RbZnInAs2 (No. 111) by ML-r²SCAN + spin-orbit coupling -> electronic band gap at the r2SCAN+SOC level 0.41 eV
Rb2SiAs2 (No. 72) by ML-r²SCAN + spin-orbit coupling -> electronic band gap at the r2SCAN+SOC level 1.37 eV